Surrogate-model predictions

Within surrogate r2SCAN+rVV10, TaN(10-11) [P-62m] grown on LaCuO3(10-14) [R-3c] is found to have a work of separation W_sep of 4.2 J/m².
Within surrogate r2SCAN+rVV10, Cmcm ZrTe5(010) on I4/mmm Bi2O2Te(101) (remark: this method failed a lab check: work of separation) is found to have a work of separation W_sep of 0.3 J/m².
NiAl(110) [Pm-3m] grown on GaAs(111)A [F-43m] was studied in surrogate r2SCAN+rVV10 (remark: this method failed a lab check: work of separation), where its work of separation W_sep equals 1.3 J/m².
Within surrogate r2SCAN+rVV10, Ni3S2(10-11) [R32] grown on SrNb4O6(001) [P4/mmm] is found to have a work of separation W_sep of 1.7 J/m².
Within surrogate r2SCAN+rVV10, BN(0001) [P6_3/mmc] grown on SrZnO2(100) [Pnma] is found to have a work of separation W_sep of 0.3 J/m².
Within surrogate r2SCAN+rVV10, Ta2Si(112) [I4/mcm] grown on Ta(110) [Im-3m] is found to have a work of separation W_sep of 4.7 J/m².
Within surrogate r2SCAN+rVV10, CuAl2(101) [I4/mcm] grown on PrCd(100) [Pm-3m] is found to have a work of separation W_sep of 2.5 J/m².
Pm-3m BaMoO3(111) on Fm-3m NaBr(100) was studied in surrogate r2SCAN+rVV10 (remark: this method failed a lab check: work of separation), where its work of separation W_sep equals 0.4 J/m².